Wherever a method is named below, the value is a machine-learned estimate of what it would give, not a calculation or measurement. Some random noise has been added.

At the ML-r2SCAN meta-GGA level, the work of separation (relaxed separated slabs minus the joined interface, per unit area, with the impurity on its preferred side) for the Ag(111)/ε-TaN-structured TaN(10$\bar{1}$1) interface with B at 1.05 monolayer coverage (remark: not checked against measurements) is 0.87 J/m2.
With the ML-r2SCAN meta-GGA functional, the work of separation (relaxed, with the impurity staying on whichever surface gives the lower energy) for the Ca(001)/ScB$_2$(10$\bar{1}$1) stack with Ti impurities at 5.6e14 cm⁻² between the layers (remark: not checked against measurements) works out to 1.5 J/m2.
The ML-r2SCAN+rVV10 prediction for the relaxed work of separation (impurity left on the energetically preferred surface) of TiN(110) covered first with 7.9e14 atoms/cm² of H and then with Ir(111) (remark: this method has passed no lab check, and failed one on pairs that react) is about 2.78 J/m2.
For Au(111) on K-ended KMgF$_3$(001) with an amount of Cl equivalent to 0.77 ML where the two meet (remark: not checked against measurements), the relaxed interfacial work of separation at the ML-r2SCAN meta-GGA level of theory is about 0.19 J/m2.
For reference, the ML-r2SCAN+rVV10 relaxed adhesion energy (work per area to split the interface, minimized over which surface keeps the impurity) for the interface between Ga(010) and corundum-structured Al$_2$O$_3$(01$\bar{1}$2) containing a sheet density of 5.1e14 O atoms per cm² (remark: this method failed a lab check: a work of adhesion's change between two substrates) is about 1.6 J/m2.
Here the relaxed interfacial work of separation for RuAl(110) in contact with YOF(0001) across an interface containing 3.0 S atoms per square nanometre (remark: this method failed a lab check: a work of adhesion's change between two substrates) is given by ML-r2SCAN+rVV10 as 0.4 J/m2.
For In(101) on β-gallia-structured Al$_2$O$_3$(100) with 7.7e14 atoms/cm² of O where the two meet (remark: not checked against measurements), we find the ML-r2SCAN meta-GGA relaxed film-substrate work of separation to be 0.2 J/m2.
The interfacial work of separation for Ru(0001) bonded to LiAlO$_2$(100) with an amount of H equivalent to 0.87 ML in between (remark: not checked against measurements), according to ML-r2SCAN meta-GGA, is 0.3 J/m2.
The ML-r2SCAN meta-GGA value of the relaxed adhesion energy (work per area to split the interface, minimized over which surface keeps the impurity) for the Na(110)/corundum-structured Al$_2$O$_3$(0001) interface with Al at a coverage of 1.62 ML (remark: not checked against measurements) is 1.1 J/m2.
Note that the ML-r2SCAN+rVV10 work of separation after relaxation for the In(101)/4H-structured SiC(11$\bar{2}$0) interface after the addition of Al impurities at 1.2e15 cm⁻² (remark: this method failed its lab check) is about 1.4 J/m2.
Checked the ML-r2SCAN meta-GGA relaxed adhesion energy (work per area to split the interface, minimized over which surface keeps the impurity) for a film of Re(0001) on La$_2$SiO$_5$($\bar{1}$01) with C at a dose of 2.8e14 cm^-2 at the interface (remark: not checked against measurements) and got 1.22 J/m2.
